Rough figures, taken from calculations and perturbed at random.

The value we adopt for the approximate HSE06 hybrid DFT pairing energy for neutral pair from neutral constituents (> 0 is attractive) of the F_i-Ga_In associate in c-indium oxide (remark: Ga_In–F_i can rearrange into a lower defect; F_i can rearrange into a lower defect) is about 0.20 eV.
When migration of the He interstitial in polar orthorhombic hafnium oxide (neutral charge state) is treated with approximate HSE06 hybrid DFT, the migration energy barrier along the [0 0 1] direction is about 1.1 eV.
The pairing energy for B_Si[-1] + H_i[+1] -> (B_Si–H_i)[0] (> 0 is attractive) that approximate r2SCAN meta-GGA assigns to the H_i-B_Si associate in beta-silicon nitride is about 1.20 eV.
The approximate r2SCAN meta-GGA functional places the Arrhenius activation energy for diffusion for the Pt–vacancy pair moving on the Cu sublattice in copper at 2.3 eV.
What does approximate HSE06 hybrid DFT give for the pairing energy for Zn_In[-1] + F_i[-1] -> (Zn_In–F_i)[-2] (> 0 is attractive) of Zn on In's site next to interstitial F in bixbyite In2O3 (Ia-3) (remark: Zn_In–F_i can rearrange into a lower defect; F_i can rearrange into a lower defect)? about -0.55 eV.
Modelling N on O's site next to Sn on Hf's site in monoclinic HfO2 (P21/c) (remark: some electrons of N_O–Sn_Hf(-3) may be the host's own) with approximate HSE06 hybrid DFT, one finds that the (-1/-3) thermodynamic transition level above the valence band edge is 5.17 eV.
Turning to the Cl_O-Ca_Ga associate in monoclinic gallium oxide, the approximate HSE06 hybrid DFT pairing energy for neutral pair from neutral constituents (> 0 is attractive) amounts to about 3.51 eV.
Entry for the LaScO3–LaSc0.25In0.75O3 heterointerface on a (001) LaSc0.25In0.75O3 substrate (remark: this method failed a lab check: barrier for electrons): approximate dielectric-dependent hybrid with spin–orbit coupling CBO (LaSc0.25In0.75O3 relative to LaScO3) = -0.62 eV.
Within approximate r2SCAN meta-GGA, the unrelaxed work of separation for crystalline Y on top of a-HfO2 (remark: a learned potential made the glass) comes to 4.2 J/m2.
With approximate HSE06 hybrid DFT, the (+2/+1) thermodynamic transition level below the conduction band edge for C on Ga's site next to Li on Ga's site in wurtzite GaN (P63mc) (remark: the host may rearrange around C_Ga–Li_Ga(+2)) is about 2.73 eV.
For the per-defect segregation energy for a Σ11(113) rhodium grain boundary containing an interstitial silicon impurity at site 1, the approximate r2SCAN (Ansatz, on a learned potential's structure, mesh ang: 32) value is about 0.11 eV.
[approximate r2SCAN meta-GGA] The energy with respect to the main interfacial site when substituting for gallium in the fourth atomic layer of GaAs for Sc incorporated on Al or Ga sites at the Al0.5Ga0.5As/GaAs(001) heterojunction interface (impurity sheet density 1.56×10¹⁴ cm⁻²) is about 0.11 eV.
